Estimates for ideal, clean interfaces

1. film of Ba$_2$Nb$_5$O$_9$(001) (P4/mmm) on Pt$_2$B(10$\bar{1}$0) (P6$_3$/mmc): ML-predicted r2SCAN+rVV10 work of interfacial separation 1.9 J/m^2
2. Fm-3m Pd(110) on I4/m Hf5Te4(110): ML-predicted r2SCAN+rVV10 work of interfacial separation 3 J/m^2
3. film of Cu$_{15}$Si$_4$(100) (I$\bar{4}$3d) on Ta$_4$N$_5$(001) (I4/m): ML-predicted r2SCAN+rVV10 work of interfacial separation 2 J/m^2
4. film of hafnium digermanide (021) (Cmcm) on zirconium monosulfide (001) (P4/nmm): ML-predicted r2SCAN+rVV10 work of interfacial separation 0.7 J/m^2